Output of a DFT surrogate for materials that may not exist (not calculations):

Task: estimate the ML-r2SCAN result for amorphous (ZrO₂)₀.₄₇₁(ZnO)₀.₄₆(Al₂O₃)₀.₀₇ (remark: a learned potential made the glass).
Answer: dielectric constant κ (static) 18.0

Task: estimate the ML-HSE06 result for a N atom occupying an O lattice site in rhombohedral Mg₃TeO₆ (magnesium orthotellurate) (space group R3̄, no. 148) (remark: further charges may be stable).
Answer: ε(+/0) − Ev 1.34 eV

Q: What does ML-r2SCAN on a learned potential's paths give for C migration by the vacancy mechanism in AlC (space group P3m1) (path: the easiest)?
A: The migration barrier is 2.08 eV.

Q: What does an ML model of the study of adsorption in HSE06+D4 (starting from r2SCAN's structures) give for a (111̄) slab of monoclinic Ca₄ZnIn (space group C2/c, no. 15)?
A: The nitrogen adsorption energy E_ads at the HSE06-D4 level is -1.33 eV.

Q: What does ML-r2SCAN+rVV10 give for monoclinic ordered Cd₀.₆Hg₀.₄Se (space group C2/m, no. 12)?
A: The electron effective mass m* is 0.104 m_0.

Q: What does ML-r2SCAN give for amorphous (SiO₂)₀.₆₄₉(Y₂O₃)₀.₃₁₁(Ta₂O₅)₀.₀₄₁ (remark: a learned potential made the glass)?
A: The predicted band gap including tail states is 4.43 eV.

Q: What does ML-r2SCAN+rVV10 give for fcc Cu(111)/PuBr3-type DyCl₃(010) (remark: this method failed a lab check)?
A: The work of separation per unit area is 0.29 J/m^2.

Task: estimate the ML-r2SCAN result for Mg₃Fe in contact with HfO₂ (remark: a learned potential made the glass).
Answer: unrelaxed W_sep 1.80 J/m^2

Q: What does ML-r2SCAN give for monoclinic Zn₂ZrTiN₄ (space group Pc, no. 7)?
A: The predicted E_gap is 2.38 eV.

Task: estimate the ML-r2SCAN result for monoclinic Na₃GaIn₂S₆ (space group C2/m, no. 12).
Answer: bulk modulus B0 55 GPa

Task: estimate the ML-r2SCAN result for triclinic KLi₁₁La₄F₂₄ (space group P1, no. 1).
Answer: high-frequency dielectric constant ε∞ 2.24

Task: estimate the ML-r2SCAN+rVV10 result for amorphous Nb₄₀Sn₁₂Te₄₈ (remark: a learned potential made the glass).
Answer: Young's modulus 44.9 GPa

Q: What does ML-r2SCAN give for a (100) slab of orthorhombic RbKMgH₄ (space group Cmcm, no. 63) (from the bulk band edges)?
A: The VBM depth below vacuum is 3.99 eV.

Task: estimate the ML-r2SCAN result for Mg3Nb3CoIr3Ru6 (space group P4/mmm).
Answer: predicted E_gap 0.00 eV

Task: estimate the ML-r2SCAN result for a neutral Ge vacancy in AgCuGeS3 (space group Cc) (Ge-rich).
Answer: E_form 2.22 eV

Task: estimate the ML-r2SCAN+rVV10 result for amorphous Si24Zr15Te61 (remark: a learned potential made the glass).
Answer: energy of formation -0.21 eV per atom

Q: What does ML-r2SCAN give for Nd(HCO2)3 (space group R3m) (remark: without LO-TO splitting)?
A: The top zone-centre optical mode is 3065 cm⁻¹.

Q: What does ML-r2SCAN+rVV10 give for amorphous (La₂O₃)₀.₆₄(Al₂O₃)₀.₃₆ (remark: a learned potential made the glass)?
A: The energy of formation is -3.56 eV per atom.

Q: What does ML-r2SCAN give for orthorhombic Ba₃H₅Cl (space group Cmcm, no. 63)?
A: The electron effective mass m* is 0.76 m_0.

Task: estimate the ML-r2SCAN+rVV10 result for Be4Ge5As6Po (space group C2/m).
Answer: ΔHf -0.15 eV per atom

Q: What does ML-r2SCAN give for a (010) slab of monoclinic FeMoO₄ (ferrous molybdate) (space group P2/c, no. 13)?
A: The γ_surf is 0.52 J/m^2.

Q: What does ML-r2SCAN give for tetragonal Y₂AlZn₂Si₂Pt₆ (space group P4/nmm, no. 129)?
A: The ΔHf is -1.03 eV per atom.

Task: estimate the ML-r2SCAN result for a (105) slab of tetragonal Zr₄Mo₃C₂N₂ (space group I4/mmm, no. 139).
Answer: E_vac − EF 3.49 eV

Q: What does ML-r2SCAN+rVV10 give for 1L BiOI in contact with VN(100)?
A: The unrelaxed work of adhesion is 0.39 J/m^2.

Q: What does ML-r2SCAN give for rhombohedral Na₉Ag₃BiNb₃O₁₆ (space group R3m, no. 160)?
A: The bulk modulus B0 is 82 GPa.

Q: What does ML-r2SCAN give for orthorhombic KVO₃ (potassium vanadium trioxide) (space group Pnma, no. 62)?
A: The Tr(κL)/3 of the isotopically pure material at 300 K (BTE, r2SCAN functional) is 1.26 W/m·K.

Q: What does ML-HSE06+SOC give for the interface of InₓGa₁₋ₓAs (x = 0.8125) with HgₓMg₁₋ₓS (x = 0.5625), strained to Ge (110) (remark: this method failed a lab check)?
A: The band offset CBM(Hg₀.₅₆₂₅Mg₀.₄₃₇₅S) − CBM(In₀.₈₁₂₅Ga₀.₁₈₇₅As) is -0.15 eV.

Task: estimate the ML-r2SCAN+rVV10 result for cubic NaBr(100)/trigonal SiO₂(101̄0) (remark: this method failed a lab check).
Answer: work of separation per unit area 1.00 J/m^2

Q: What does ML-r2SCAN give for crystalline Ti₃ScN₄ in contact with ZrO₂ (remark: a learned potential made the glass)?
A: The unrelaxed W_sep is 1.98 J/m^2.

Task: estimate the ML-r2SCANh result for triclinic C₂₁N (space group P1̄, no. 2).
Answer: predicted E_gap 0.00 eV

Q: What does an ML model of a dielectric-dependent hybrid+SOC give for the interface of BaₓCa₁₋ₓZrO₃ (x = 0.5) with SrHfₓSn₁₋ₓO₃ (x = 0.75), strained to SrTiO₃ (001) (remark: this method failed a lab check)?
A: The band offset CBM(SrHf₀.₇₅Sn₀.₂₅O₃) − CBM(Ba₀.₅Ca₀.₅ZrO₃) is 1.09 eV.

Task: estimate the ML-HSE06 result for tetragonal MgBe₃TiN₄ (space group P4₂/m, no. 84).
Answer: ΔHf -1.11 eV per atom